Estimated by a model fitted to DFT

{"compound": "β-SiC", "system": "phosphorus-for-silicon substitution next to interstitial nitrogen", "method": "ML-predicted hybrid DFT (HSE06)", "binding energy (isolated defects minus complex) for (P_Si–N_i)^{0} formed from P_Si^{+1} + N_i^{-1} [eV]": 0.99}
{"compound": "orthorhombic hafnium oxide (HfO2)", "space_group": "Pca21", "system": "iodine-for-oxygen substitution next to a sulfur-for-oxygen substitution", "method": "estimated hybrid DFT (HSE06)", "binding energy (isolated defects minus complex) for (I_O–S_O)^{-3} formed from I_O^{-1} + S_O^{-2} [eV]": 0.79}
{"compound": "alpha-quartz SiO2", "system": "interstitial fluorine next to interstitial lithium", "method": "estimated hybrid DFT (HSE06)", "binding energy (isolated defects minus complex) for (F_i–Li_i)^{-2} formed from F_i^{-1} + Li_i^{-1} [eV]": -0.19}